According to ML-r²SCAN+U, Ca2SnWO6 (P-1) (remark: without LO-TO splitting) has a highest zone-center phonon frequency of 788 cm⁻¹.